Estimates, from a fitted model

compound | ML-estimated atomic volume [Å³]
CuH6Te2CsS2Cl2 | 20.2
SrCo2Ag2 | 19.62
Cl4CoH4Li2O2 | 13.82
Ce3CoI3 | 34.2
SrZn3V2H2O10 | 11.60
Ce2CrN3 | 13.50
C2FKO4Sr | 14.24
DySe16O44 (R-3) | 15.36
rhombohedral Mo0.01Fe0.99F3 (R-3c) | 13.03
Al6Ni6Sn14Yb9 | 20.9
H8MoN2O4 | 9.41
Dy2Mo4P2S11Se5 | 22.2
NaH7C2N2O4 | 9.25
CuH5C6PO | 11.57
EuO3Yb | 13.99
monoclinic Ho3P3Re2 (C2) | 18.88